Estimates for ideal, clean interfaces

Task: estimate the surrogate r2SCAN+rVV10 result for ilmenite-type CaSnO$_3$(10$\bar{1}$4)/LaGaO$_3$(001).
Answer: W$_{sep}$ 2.02 J/m2

Q: What does surrogate r2SCAN+rVV10 give for Bi$_4$Se$_3$(0001)/VP(10$\bar{1}$0)?
A: The W$_{sep}$ is 0.66 J/m2.